crystal	space group	system	method	remark	result
Ca2GeS4	Pnma	S on Ge's site	ML-r2SCAN+rVV10 with HSE06 band edges	further charges may be stable	(0/−1) level relative to the valence band maximum 2.24 eV
Cs2Be3Se4	Ibam	-	ML-r2SCAN	-	direction-averaged coefficient of linear thermal expansion (CLTE) at 300 K 19.6 ppm/K